Estimated by a model fitted to DFT

| Crystal | Method | Remark | Ideal work of separation [J/m²] |
|---|---|---|---|
| LaOS(201)/ZnGa2O4(100) stack | estimated r2SCAN+rVV10 | - | 1.88 |
| Co2FeAl(100)/LaPt2(111) stack | estimated r2SCAN+rVV10 | - | 3.41 |
| interface between CuAu(101) and Ta-terminated TaN(0001) (tungsten carbide structure) | estimated r2SCAN+rVV10 | this method has passed no lab check, and failed one on pairs that react | 4.3 |
| SiTe2(01-11)/rock-salt NbN(100) stack | estimated r2SCAN+rVV10 | - | 1.43 |
| Pmmn Cu3Al(100) on I4/mmm WSi2(110) | estimated r2SCAN+rVV10 | - | 3.6 |
| P213 RhSi(100) on Fm-3m TiN(100) | estimated r2SCAN+rVV10 | - | 1.75 |
| TbHg(111)/SnO(001) stack | estimated r2SCAN+rVV10 | this method failed a lab check: work of separation | 1.27 |
| interface between Pt(111) and VN(110) (rock salt type) | estimated r2SCAN+rVV10 | this method has passed no lab check, and failed one on pairs that react | 3.41 |